Approximate values from a learned model for possibly hypothetical materials (not calculations)

ML-r²SCAN gives CoHgO6Se2 [Fddd, #70] an electron effective mass of 0.83 m0. ML-r²SCAN gives O5PdRb2Te [Cmcm, #63] an electron effective mass of 2.12 m0. ML-r²SCAN+U gives Be3ZnNiO5 [Pmmm] an electron effective mass of 1.85 m0. ML-r²SCAN+rVV10 predicts that Sr2ZnB2P4O16 [R3m] has an electron effective mass of 0.56 m0. ML-r²SCAN gives Cs2F6Si [P63mc, #186] an electron effective mass of 0.49 m0. ML-r²SCAN predicts that CdCeOSb [P4/nmm, #129] has an electron effective mass of 1.94 m0. ML-r²SCAN predicts that K2MgMo2O8·2H2O [P-1] has an electron effective mass of 6.3 m0. ML-r²SCAN predicts that AcBrMoO4 [C2/m, #12] has an electron effective mass of 2.08 m0. ML-r²SCAN+rVV10 gives CaClTeTl [R3m, #160] an electron effective mass of 0.81 m0. ML-r²SCAN, without spin-orbit coupling, over all directions gives Al2CaGeO6 [P21/c, #14] an electron effective mass of 0.44 m0. ML-r²SCAN+rVV10 predicts that AgAlBr4 [P-42c] has an electron effective mass of 0.36 m0. ML-r²SCAN gives Ca3La3YO13F4 [P-1] an electron effective mass of 2.60 m0. ML-r²SCAN+rVV10 gives Cs2P2S6 [Immm, #71] an electron effective mass of 1.22 m0. ML-r²SCAN gives Ag2Ca2Te3O12 [P21/c] an electron effective mass of 0.43 m0. ML-r²SCAN gives ClLaMoO4 [Pnma, #62] an electron effective mass of 2.8 m0. ML-r²SCAN+rVV10 predicts that the barium hafnium sulfide Ba3HfS5 [Imm2, #44] has an electron effective mass of 0.56 m0.